Estimated by a model fitted to DFT

compound & functional & remark & work per unit area to separate the interface into two free surfaces [J m⁻²] \\
\hline
orthorhombic Y3Ge5 (001) grown on cubic Si (100) & surrogate r2SCAN+rVV10 & this method failed a lab check: work of separation & 1.79 \\
Pm-3m TiTc(111) on Fm-3m ZrN(100) & surrogate r2SCAN+rVV10 & - & 3.48 \\
rhombohedral Pt2Te3 (0001) grown on tetragonal K2PtCl4 (100) & surrogate r2SCAN+rVV10 & this method failed a lab check: work of separation & 0.17 \\
hexagonal V2AlC (0001) grown on monoclinic Ni3Sn4 (100) & surrogate r2SCAN+rVV10 & - & 3.82 \\